# Properties predicted by machine learning for possibly hypothetical materials (not simulated directly)

Sc2Ti11W3N20 in R-3m was studied in ML-r2SCAN, where its ΔE$_f$ equals -1.5 eV/atom.
PrHgSn2 in P4/mmm was studied in ML-r2SCAN, where its ΔE$_f$ equals -0.5 eV/atom.
La2PdSiZn4 in Amm2 was studied in ML-r2SCAN, where its ΔE$_f$ equals -0.6 eV/atom.
YLuO$_3$ in Ibca was studied in ML-HSE06, where its ΔE$_f$ equals -3.7 eV/atom.